Learned estimates of DFT results (not simulated directly).

1. intermetallic HoSn2In (space group Fm-3m): ML-r2SCAN (remark: without LO-TO splitting) maximum zone-center phonon frequency (no LO-TO splitting) 137 cm⁻¹